| Formula | Space group | Method | Remark | Estimated energy gap [eV] |
|---|---|---|---|---|
| orthorhombic TmScS<sub>3</sub> | Pnma, orthorhombic | ML-r²SCAN | 4f levels left out | 2.1 |
| tetragonal MgPbTeO<sub>6</sub> | P4<sub>2</sub>nm, tetragonal | ML-r²SCAN | - | 1.0 |